Neither calculated nor measured, every value below is a machine-learned model's estimate of what the named method would find. Some random noise has been added.

For the neutral binding energy (referenced to the two isolated neutral defects, positive if pairing is favoured) for a single Pt adatom immediately neighbouring an added C atom on top of the layer in MoS2 monolayer, the ML-DFT-HSE06 value is about 2.41 eV.
For a cluster of three N substituted next to a vacancy in diamond cubic Si (Fd-3m, no. 227) after capturing a single Ag interstitial (remark: all defects neutral), the interstitial trapping energy at the ML-DFT-HSE06 level of theory is 3.21 eV.
Evaluating the binding energy (positive if they attract) (between neutral defects) for a substitutional Ta impurity at the Ge site complexed with an interstitial Mo atom in α-quartz GeO2 with ML-DFT-HSE06 gives -0.3 eV.
Here the interfacial segregation energy for one Sc atom in an interstitial position at the interface between a-Lu0.8Nb0.2O1.7 and Ge(100) (remark: an idealized interface; a learned potential made the glass) is given by ML-DFT-r2SCAN as about -5.51 eV.
For Li on C's site next to interstitial Na in C (Fd-3m), the binding energy E_b for neutral defects (positive if bound) at the ML-DFT-HSE06 level of theory is 8.2 eV.
Modelling a single Al interstitial sitting between the Cd film and the Si(110) surface (remark: an idealized interface) with ML-DFT-r2SCAN, one finds that the segregation energy (dopant energy at the best interface site minus that inside the semiconductor) is -2.1 eV.
The table lists the ML-DFT-r2SCAN interface segregation energy (referenced to the dopant inside the semiconductor, negative if the best interface site attracts it) for interstitial Ti sitting between the YB2 (relaxed from COD 1510853) film and the Si(111) surface (remark: an idealized interface) as -1.12 eV.
